formula  symmetry  case  method  remark  result
amorphous Si0.8La0.2O1.38N0.35 gate dielectric on 4H-SiC  -  -  ML-r2SCAN with hybrid band edges  a learned potential made the glass; this method failed a lab check  electron barrier 2.25 eV
Ge19Se68Te13 glass  -  -  ML-r2SCAN+rVV10  a learned potential made the glass  density 4.41 g/cm³
(331) MgCu2-type BaPt2 surface  -  -  ML-r2SCAN meta-GGA  -  work function 2.71 eV
monoclinic BaSn7N10  #7  vacancy on the N sublattice  ML-HSE06 hybrid DFT  further charges may be stable  transition level above valence band (+1/0) 1.68 eV